Estimates for ideal, clean interfaces

Within surrogate r²SCAN+rVV10, Mg₃NF₃(100) covered by ScS(100) (remark: this method failed a lab check: work of separation) is found to have a work of separation per unit area of 0.5 J/m².

Within surrogate r²SCAN+rVV10, LaSeF(0001) covered by PtSe₂(0001) (remark: this method failed a lab check: work of separation) is found to have a work of separation per unit area of 0.2 J/m².

P-1 Bi4O7(010) on P-3m1 CaCd2As2(0001) was studied in surrogate r²SCAN+rVV10, where its work of separation per unit area equals 0.7 J/m².

Within surrogate r²SCAN+rVV10, Cu₂GeTe₃(010) covered by Sn(101) is found to have a work of separation per unit area of 0.6 J/m².

Within surrogate r²SCAN+rVV10, MgB₉N(0001) covered by Ir(111) (remark: this method failed a lab check: work of separation) is found to have a work of separation per unit area of 5.2 J/m².

Within surrogate r²SCAN+rVV10, NaMgF₃(001) covered by HfRu(110) (remark: this method failed a lab check: work of separation) is found to have a work of separation per unit area of 1.2 J/m².

Within surrogate r²SCAN+rVV10, Pm-3m ZrRu(110) on P4/nmm PbBrF(001) (remark: this method failed a lab check: work of separation) is found to have a work of separation per unit area of 1.1 J/m².

Zr(0001) on top of SiO₂(110) (rutile type) was studied in surrogate r²SCAN+rVV10 (remark: this method failed a lab check: a work of adhesion's change between two substrates), where its interface separation energy equals 2.3 J/m².

Within surrogate r²SCAN+rVV10, Rb₂Se(110) covered by KErS₂(101̄4) is found to have a work of separation per unit area of 0.4 J/m².

LiBr(110) covered by ScGe(111) was studied in surrogate r²SCAN+rVV10 (remark: this method failed a lab check: work of separation), where its work of separation per unit area equals 0.4 J/m².

KCl(100) covered by BaO(100) was studied in surrogate r²SCAN+rVV10, where its work of separation per unit area equals 0.3 J/m².

TbZn(110) covered by SrPd₂(110) was studied in surrogate r²SCAN+rVV10, where its work of separation per unit area equals 2.7 J/m².